Estimated by a model fitted to DFT

The Ni_Hf-Ta_Hf pair in monoclinic HfO2 was studied in ML-estimated HSE06, where its binding energy (positive if they attract) (Ni_Hf(-1) + Ta_Hf(+1) → Ni_Hf–Ta_Hf(0)) equals 0.36 eV.
O_int(-2) in wurtzite GaN was studied in ML-estimated r2SCAN, where its diffusion barrier equals 1.6 eV.